# Machine-learning estimates (not calculations)

We ran ML-r2SCAN+rVV10 on amorphous Se-Te (14 at.% Te, balance Se) (remark: a learned potential made the glass) and found that its density ρ is 4.5 g/cc. We ran ML-r2SCAN+rVV10 on amorphous Se-Sb-Ge (30 at.% Sb and 16 at.% Ge, balance Se) (remark: a learned potential made the glass) and found that its density ρ is 5.0 g/cc. When amorphous Ti-Bi-Ta-O (cation ratio Ti:Bi:Ta = 61:32:7) is calculated with ML-r2SCAN+rVV10 (remark: a learned potential made the glass), the density ρ is 6.1 g/cc. When amorphous Si-Ta-B-O (cation ratio Si:Ta:B = 88:9:3) is calculated with ML-r2SCAN+rVV10 (remark: a learned potential made the glass), the density ρ is 2.7 g/cc. When amorphous Sn70S19Ga11 oxide is calculated with ML-r2SCAN+rVV10 (remark: a learned potential made the glass), the density ρ is 5.6 g/cc. We ran ML-r2SCAN+rVV10 on amorphous Se-Te-Ge-As (29 at.% Te, 10 at.% Ge and 6 at.% As, balance Se) (remark: a learned potential made the glass) and found that its density ρ is 4.8 g/cc. When amorphous Ta-Nb-Zr-Ga-O (cation ratio Ta:Nb:Zr:Ga = 67:19:9:5) is calculated with ML-r2SCAN+rVV10 (remark: a learned potential made the glass), the density ρ is 6.6 g/cc. We ran ML-r2SCAN+rVV10 on amorphous Ge19Ga9Te45Se27 (remark: a learned potential made the glass) and found that its density ρ is 5.1 g/cc. When amorphous Si29Zr11.8O14.2N45 is calculated with ML-r2SCAN+rVV10 (remark: a learned potential made the glass), the density ρ is 3.8 g/cc. When amorphous B-Si-Li-Al-O (cation ratio B:Si:Li:Al = 44:31:15:10) is calculated with ML-r2SCAN+rVV10 (remark: a learned potential made the glass), the density ρ is 2.1 g/cc. When Cu-Ta-Co glass (32 at.% Ta and 20 at.% Co, balance Cu) is calculated with ML-r2SCAN (remark: a learned potential made the glass), the density ρ is 12.4 g/cc. We ran ML-r2SCAN+rVV10 on amorphous IGZO (Ga:In:Zn = 41:40:19) (remark: a learned potential made the glass) and found that its density ρ is 6.0 g/cc. We ran ML-r2SCAN+rVV10 on amorphous Nb93W7 oxide (remark: a learned potential made the glass) and found that its density ρ is 4.1 g/cc. We ran ML-r2SCAN+rVV10 on amorphous Si22.7Hf12.2O55.3N9.8 (remark: a learned potential made the glass) and found that its density ρ is 4.8 g/cc. We ran ML-r2SCAN+rVV10 on amorphous Nb-Ta-Hf-O (cation ratio Nb:Ta:Hf = 54:33:13) (remark: a learned potential made the glass) and found that its density ρ is 5.8 g/cc. When amorphous Zn55Ni25In20 oxide is calculated with ML-r2SCAN+rVV10 (remark: a learned potential made the glass), the density ρ is 5.9 g/cc.